compound	space group	case	functional	surface energy [J/m2]
rhombohedral Sc8Ti9GeC36	R-3m, No. 166	(10-11)-oriented surface	ML-GGA-PBEsol	1.80
triclinic Na2ReSi2TcO12	P-1, No. 2	(-111)-oriented surface	ML-r²SCAN	0.40
HfMg4Zn3Pt6	R-3m	(12-32) surface	ML-r²SCAN	1.39
MoPt2-type WPt2	-	(110)-oriented surface	ML-r²SCAN	2.24
orthorhombic Nb8B11	Imm2, No. 44	(001)-oriented surface	ML-r²SCAN	3.34
tetragonal FeRu2In4Si	P4/mmm, No. 123	(001)-oriented surface	ML-r²SCAN	0.90
Al6Ga9Si4Sb15	Pmn21	(120) surface	ML-r²SCAN	0.67
trigonal Co3Ni2Rh2	P-3, No. 147	(11-20)-oriented surface	ML-r²SCAN	2.27
Ru2Mg3Ge	P4/mmm	(001) surface	ML-GGA-PBEsol	0.90
rhombohedral ordered Ba0.5Ca0.5Zr0.5Ti0.5As2	R3m, No. 160	(01-12)-oriented surface	ML-r²SCAN+rVV10	0.74
rhombohedral ordered NaPbI1.5Cl1.5	R3, No. 146	(10-14)-oriented surface	ML-r²SCAN+rVV10	0.25
monoclinic CuMg4O5	C2/m, No. 12	(101)-oriented surface	ML-r²SCAN+U	1.05